Estimates, from a fitted model

For each compound: ML-estimated forbidden gap [eV]; ML-estimated thermal conductivity k [W/(m K)]; ML-estimated formation enthalpy [eV/at.]
Na0.15K0.85AlSi3O8 = 7.44, 2.2, -3.2
Bi1.14Sb0.86Te2S = 0.29, 0.77, -0.19
CaDy0.1Sc0.9Ti4N7 = 1.34, 4.2, -1.7
Ho1.9Sm0.1O3 = 5.41, 5.5, -3.9
indium tin sulfide In2SnS3 = 1.19, 2.4, -0.62
copper indium lanthanum sulfide CuInLa3S7 = 2.35, 1.0, -1.8
Sr0.99Sn0.01Nb2O6 = 3.42, 2.3, -3.1
H5I0.8Cl0.2O6 = 4.34, 1.4, -0.66